Machine-learning estimates, not calculations

α-quartz SiO2, one As atom in place of a host O atom in the first coordination shell of a single P atom replacing Si
functional: ML-estimated HSE06
energy lowering upon pairing, As_O(+1) + P_Si(+1) → As_O–P_Si(+2): -0.44 eV

α-Al2O3, C on the O sublattice adjacent to the Cu_i defect
functional: ML-estimated HSE06
pair binding energy at total charge +3: 0.5 eV

3C-SiC, complex of the S_C substitutional defect and S substituting for C at nearest-neighbour separation
functional: surrogate HSE06
pair binding energy (S_C(+2) + S_C(+2) + 2 e⁻ → S_C–S_C(+2)): -0.88 eV

monoclinic ZrO2, Fe_Zr-Ni_i pair
functional: estimated HSE06
fixed-charge binding energy for Fe_Zr(-1) + Ni_i(+1) → Fe_Zr–Ni_i(0): 0.9 eV

monoclinic HfO2, Lu_Hf-P_O pair
functional: ML-HSE06
binding energy (positive if they attract) (Lu_Hf(-1) + P_O(+7) → Lu_Hf–P_O(+6)): 1.84 eV

wurtzite AlN, complex of a single In atom replacing Al and one Nb atom in place of a host Al atom at nearest-neighbour separation
functional: ML-estimated HSE06
binding energy (positive if they attract) (In_Al(0) + Nb_Al(+2) → In_Al–Nb_Al(+2)): 0.01 eV

wurtzite GaN, first-neighbour pair formed by a vacant Ga site and the V_Ga defect
functional: ML-predicted HSE06
pair binding energy (v_Ga(-1) + v_Ga(-1) → v_Ga–v_Ga(-2)): 0.76 eV

Si-I, complex of silver replacing a silicon atom and a P_Si substitution
functional: surrogate HSE06
pair binding energy (Ag_Si(-2) + P_Si(+1) → Ag_Si–P_Si(-1)): 1.43 eV